Estimates for ideal, clean interfaces

Crystal; Method; Remark; Work of separation [J/m²]
MAX-phase Ti2AlN (0001)/cubic LaRh2 (111) interface; ML-predicted r2SCAN+rVV10; -; 3.2
I4/mmm KrF2(112) on P42/mnm GeO2(100); ML-predicted r2SCAN+rVV10; -; 0.4
fcc Pt (111)/cubic ZnS (100) interface; ML-predicted r2SCAN+rVV10; this method failed a lab check: work of separation; 2.3
NaTl-type LiGa (100)/sillenite Bi12GeO20 (100) interface; ML-predicted r2SCAN+rVV10; this method failed a lab check: work of separation; 1.6
bcc Ta (110)/D0a TaNi3 (100) interface; ML-predicted r2SCAN+rVV10; -; 5.1
tetragonal Cr5B3 (001)/cubic LuPd (100) interface; ML-predicted r2SCAN+rVV10; -; 4
hexagonal TiSe (10-10)/cubic ErSb (100) interface; ML-predicted r2SCAN+rVV10; -; 0.7
tetragonal MgF2 (100)/cubic Cu3TaS4 (110) interface; ML-predicted r2SCAN+rVV10; -; 0.4